# Predictions of a model fitted to DFT for real and hypothetical materials (not calculations)

ML-r2SCAN gives the amorphous SiO2/HfO2 interface modified by an oxide layer of 75 at.% U and 25 at.% W on a cation basis (remark: a learned potential made the glass; this method failed a lab check; the HfO2 is largely crystalline) a ΔVt of -0.257 V.